Compound	Symmetry	Case	Functional	Remark	Result
Rh2Sn on GaN(000-1)	-	-	ML-r2SCAN	-	interfacial energy σ 1.50 J/m²
Ba2ZrTeO6	R3m, no. 160	Ba_Te	ML-HSE06	further charges may be stable	E(0/-) - E_VBM 0.45 eV